Estimates, from a fitted model

ML-estimated atomic volume [Å³ per atom]
Rh2(SeO4)3, 13.1
orthorhombic ErCoC2 (No. 62), 11.7
KTa3Bi2O11, 13.7
FeTlSiO4, 15.0
Sr7Na44As23, 25
Ca20H12Se2S2N4, 18.0
Pr6MgFe2Ni4C7, 16.2
Sr2NdSbO6, 14.6
Nd4Si3Te12, 31
AgAuBr4, 29
KCd2As3O10, 14.3
PdPbS2, 22
CsZr2Se6, 30
EuTl, 31
Cr2TeSi4O4F12, 15.3
Zn4GeTe6, 29
NdH14C2S3NO14, 10.1
BaNbS3, 23
NdIO, 25
BaTl2Pb2, 32
Rb3FeNCl4O3, 23
SrFeCuSi2O9, 13.0
YbGe3Al7 (R-3c), 18.9
CdHg3, 23